Approximate values from a learned model

We ran ML-r2SCAN with HSE06 band edges on a V_O center in Ga3ScO6 (R-3) (in the growth that favours it most) (remark: further charges may be stable) and found that its E_form (E_F at midgap) is 0.53 eV.
We ran ML-r2SCAN+rVV10 with HSE06 band edges on a Mn_Hf center in HfS2 (hafnium disulfide) (R3m) (in the growth that favours it most) (remark: further charges may be stable) and found that its E_form (E_F at midgap) is 0.82 eV.
When O vacancy in Zn2PO3As (Pnma) (in the growth that favours it most) is calculated with ML-r2SCAN with HSE06 band edges (remark: further charges may be stable), the E_form (E_F at midgap) is 1.35 eV.
When a La_Al center in Al2Te2S (Imm2) is calculated with an ML model of the study of a defect (r2SCAN+rVV10, against HSE06's band edges, with one trapped carrier's self-interaction removed) (remark: further charges may be stable), the defect formation energy for a midgap Fermi level, minimized over the allowed atomic chemical potentials is 1.75 eV.
When a V_Y center in YNb2CuSn2SeO6 (P-1) (in the growth that favours it most) is calculated with ML-r2SCAN with HSE06 band edges (remark: further charges may be stable), the E_form (E_F at midgap) is 1.74 eV.
We ran ML-r2SCAN with HSE06 band edges on a V_Ge center in Cs2GeP2 (Ibam) (in the growth that favours it most) (remark: further charges may be stable) and found that its E_form (E_F at midgap) is 1.20 eV.
We ran ML-r2SCAN+rVV10 with HSE06 band edges on an O_P center in Ba2CaP2 (Ibam) (in the growth that favours it most) (remark: further charges may be stable) and found that its E_form (E_F at midgap) is 1.45 eV.
We ran ML-r2SCAN+rVV10 with HSE06 band edges on a Np_Li center in Li3AgNp2S6 (P21/m) (in the growth that favours it most) (remark: further charges may be stable) and found that its E_form (E_F at midgap) is 1.15 eV.